Estimates, from a fitted model

Columns: ML-estimated atomic volume [Å³]; ML-estimated Young's modulus [gigapascals]; ML-estimated Debye characteristic temperature [K]; ML-estimated formation enthalpy [eV/atom]
Ho-Ir-Pt compound Ho12IrPt7: 22.9 90 194 -1.03
strontium nickel oxide Sr2NiO3 (P-1): 14.49 150 427 -2.44
AgPH8V4S2F6 (P21/c): 11.08 59 348 -1.39
cesium strontium vanadium oxide Cs2SrV2O7: 18.94 43 253 -2.64
Ho3PB7 (Cmcm): 11.54 330 618 -0.82
H8C2O5: 8.64 19 330 -0.93
Gd3ReI3: 32.7 41 149 -1.08
titanium tin selenide Ti0.98Sn0.02Se2: 21.8 55 229 -1.21
ytterbium manganese arsenide Yb2Mn12As7: 16.15 110 300 -0.48
CaCdP4O12: 12.72 90 458 -2.55
TbAl4Cu3O12: 9.05 320 700 -2.49
potassium gallium bromide K3GaBr6: 33.4 16 142 -1.68
WC4O4: 16.15 34 259 -0.82
Ni-Hg compound Ni2Hg: 13.53 120 240 0.06
Rb2Sn0.3Ge0.7S3: 30.5 21 172 -1.13
CsMnCF6: 16.26 30 229 -2.60